A fitted model's guesses for known or invented materials:

* Ba2Cu4BiSb3 (P-4m2): ML-DFT (r2SCAN) predicted band-gap energy 0.0 eV
* In$_x$Ga$_{1-x}$As (x = 0.0625)/GaAs grown on InP(001): ML-HSE06 + SOC (remark: this method failed a lab check) VBO (In$_{0.0625}$Ga$_{0.9375}$As relative to GaAs) 0.0 eV
* Ni3Sn4 on Si(110), with segregated Zr: ML-DFT (r2SCAN) interfacial energy 0.4 J m⁻²
* β-Ga$_2$O$_3$(010)/V$_3$Pt interface: ML-r²SCAN with HSE06 band edges (remark: this method failed a lab check) Schottky barrier height for electrons 0.3 eV
* fcc Al(110)/tetragonal SrWO$_4$(001) junction: ML-r²SCAN+rVV10 (remark: this method failed a lab check) work of separation W$_{sep}$ 0.7 J m⁻²
* GaZnF$_4$ (Pnma, no. 62): ML-DFT (r2SCAN) total (electronic + ionic) dielectric constant 12
* Ba2Mg5Si2Tc2Au6 (R3m): ML-DFT (r2SCAN) ω$_p$ 2.8 eV
* AlGaN$_2$(000$\bar{1}$)/ScH$_2$ interface: ML-DFT (r2SCAN) interfacial energy -0.4 J m⁻²
* Sr$_2$Ni$_4$GaSb$_3$ (P$\bar{4}$m2, no. 115): ML-DFT (r2SCAN) ω$_p$ 4.2 eV
* film of a-Hf$_{0.6}$Tb$_{0.4}$O$_{1.8}$ on InP: ML-r²SCAN with hybrid band edges (remark: a learned potential made the glass; this method failed a lab check; 4f levels left out) conduction band discontinuity (Hf$_{0.6}$Tb$_{0.4}$O$_{1.8}$ relative to InP) 2.6 eV
* Th$_8$C$_8$Se$_3$S (P3m1, no. 156), Se–Th exchange defect, charge: 0: ML-DFT (r2SCAN) antisite pair formation energy (nearby sites) 7.3 eV
* Mg$_9$BiPd$_2$ (P4/mmm, no. 123): ML-DFT (r2SCAN) bulk modulus B 53 GPa
* Ba$_3$O(CO$_4$) (I4/mcm, no. 140): ML-DFT (r2SCAN) ΔH$_f$ -2.7 eV atom⁻¹
* glassy In$_2$O$_3$/GeO$_2$/B$_2$O$_3$-doped WO$_3$ (8.3 mol% In$_2$O$_3$, 5.5 mol% GeO$_2$ and 2.2 mol% B$_2$O$_3$): ML-r²SCAN with HSE06's shift (remark: a learned potential made the glass; this method failed a lab check) predicted Tauc gap 4.1 eV
* ZrMoMnRu$_3$Ga$_2$ (Cmme, no. 67), (010)-oriented surface: ML-DFT (r2SCAN) surface formation energy 2.1 J m⁻²
* Ga$_4$FeCu$_3$Au$_4$ (Pmn2$_1$, no. 31), Au–Fe exchange defect, charge: 0: ML-DFT (r2SCAN) antisite pair formation energy (nearby sites) 0.0 eV
* NiGa$_2$Te$_4$ (P$\bar{3}$m1, no. 164), (0001)-oriented surface, from the bulk band edges: ML-r²SCAN+rVV10 E$_{vac}$ − E$_{VBM}$ 4.4 eV
* C6H10ClO5P (P-1): ML-r²SCAN+rVV10 CBM effective mass 8 m₀
* CaLu$_2$HfSe$_6$ (Cmcm, no. 63), V$_{Ca}$ center: ML-hybrid DFT (HSE06) (remark: further charges may be stable) acceptor level (0/−1) above E$_v$ 0.2 eV
* Li$_5$PO$_4$ (P2/c, no. 13): ML-DFT (r2SCAN) predicted band-gap energy 2.8 eV
* Ti2AlC on ZnS(001): ML-DFT (r2SCAN) interfacial energy -0.9 J m⁻²
* Sc$_3$GaO$_6$ (R$\bar{3}$, no. 148), Cl$_{O}$ center, growth conditions giving the lowest defect formation energy: ML-r²SCAN with HSE06 band edges (remark: further charges may be stable) defect formation energy with E$_F$ halfway between the VBM and CBM 1.8 eV
* TlBe$_{26}$Se$_{26}$At (F$\bar{4}$3m, no. 216): ML-HSEsol predicted band-gap energy 2.2 eV
* SrFe$_3$GeWO$_{10}$ (R3m, no. 160), evaluated at temperature T = 300 K: ML-r²SCAN+U lattice thermal conductivity without isotope scattering 2.8 W m⁻¹ K⁻¹
* glassy S$_{62}$As$_{28}$Se$_6$Sb$_4$: an ML model of a learned potential mass per unit volume 3.0 g/cm3
* GaTi$_4$SbO$_{12}$ (P2/m, no. 10), (001)-oriented surface, from the bulk band edges: ML-DFT (r2SCAN) E$_{vac}$ − E$_{VBM}$ 7.6 eV
* CoNpO$_3$F$_2$ (Cmcm, no. 63), evaluated at temperature T = 300 K: ML-r²SCAN+U lattice thermal conductivity without isotope scattering 4 W m⁻¹ K⁻¹
* P4/mmm NbIr(100) on Pna21 BeSiN2(010): ML-r²SCAN+rVV10 with HSE06 band edges (remark: this method failed a lab check) Schottky barrier height for electrons 3.4 eV
* LaSeF (P6$_3$/mmc, no. 194), Br$_{Se}$ center: ML-r²SCAN with HSE06 band edges (remark: further charges may be stable) donor level (+1/0) above E$_v$ 2.6 eV
* a-SiO$_2$–Cd interface: ML-DFT (r2SCAN) (remark: a learned potential made the glass; this method failed a lab check) effective work function (EWF) 3.8 eV
* SbP$_4$O$_{12}$ (P2$_1$, no. 4), (10$\bar{1}$)-oriented surface: ML-DFT (r2SCAN) surface formation energy 0.4 J m⁻²
* C$_{10}$H$_{18}$N$_4$O$_6$ (P$\bar{1}$, no. 2), (010)-oriented surface: ML-DFT (r2SCAN) E$_{vac}$ − E$_{VBM}$ 5.9 eV